Calculated results with some random noise added

Task: estimate the approximate HSE06 result for a nearest-neighbor pair of Mg on the Hf site and substitutional In on the Hf sublattice in monoclinic HfO2 (remark: the host may rearrange around In_Hf–Mg_Hf(0)).
Answer: E_B (neutral) 1.08 eV

Task: estimate the approximate HSE06 result for Al in place of one Hf atom paired with Al replacing a Zr atom in Hf0.5Zr0.5O2 in hafnia's polar orthorhombic form, with Hf and Zr in alternate (001) planes (remark: the host may rearrange around Al_Hf–Al_Zr(0)).
Answer: E_B (neutral) 1.03 eV

Task: estimate the approximate HSE06 result for C on O's site next to Sr on Zr's site in monoclinic ZrO2.
Answer: -1/-2 thermodynamic level (from VBM) 3.45 eV

Task: estimate the approximate HSE06 result for a complex of C on the Si sublattice and the H interstitial at nearest-neighbour separation in 4H-SiC.
Answer: binding energy of the complex formed via C_Si(0) + H_i(+1) → C_Si–H_i(+1) 1.1 eV

Q: What does approximate HSE06 give for a single N atom replacing O with Fe at a site normally held by Ga as its nearest neighbour in β-Ga2O3?
A: The binding energy (attraction positive) for Fe_Ga(0) + N_O(-1) → Fe_Ga–N_O(-1) is -0.08 eV.

Task: estimate the approximate HSE06 result for a complex of Bi on the Si site and the Si vacancy in c-Si.
Answer: binding energy evaluated at mid-gap 2.05 eV

Task: estimate the approximate HSE06 result for the C_O-La_Al pair in alpha-Al2O3 (R-3c).
Answer: transition level above valence band (0/-1) 3.91 eV

Task: estimate the approximate HSE06 result for a nearest-neighbor pair of a Mg atom occupying a Zn site and substitutional Li on the Zn sublattice in wurtzite ZnO (P63mc).
Answer: (0/-1) level measured from the valence band maximum 0.46 eV

Task: estimate the approximate HSE06 result for C in place of one Si atom paired with a vacancy on the Si site in alpha-quartz SiO2 (remark: C_Si–v_Si(-2) has rearranged away from the named sites; the host may rearrange around C_Si–v_Si(-2); C_Si–v_Si(-2) may not be converged; C_Si–v_Si(-3) may not be converged; C_Si–v_Si can rearrange into a lower defect).
Answer: (-2/-3) level measured from the valence band maximum 5.46 eV

Q: What does approximate HSE06 give for the nearest-neighbour configuration of the Ge_Y substitutional defect and N at a site normally held by O in cubic Y2O3?
A: The energy of the 0/-2 transition above the valence band top is 3.66 eV.